A fitted model's guesses for known or invented materials (not simulated directly)

HfZrGa4Pt2Au8 (Pmma) / ML-r2SCAN / colour CIELAB (L*): 81